# Surrogate-model predictions for known or invented materials

GaTi₄C₂Se (P6̄m2) was studied in ML-r2SCAN, where its unscreened plasma energy of free electrons equals 2.93 eV.
Ru₄TiV₅ (P4/mmm) was studied in ML-r2SCAN, where its unscreened plasma energy of free electrons equals 4.18 eV.
PtRh₃La₄ (P2₁) was studied in ML-r2SCAN, where its unscreened plasma energy of free electrons equals 3.02 eV.
Within ML-r2SCAN+U, V₆O₁₃ (C2/m) is found to have a unscreened plasma energy of free electrons of 1.55 eV.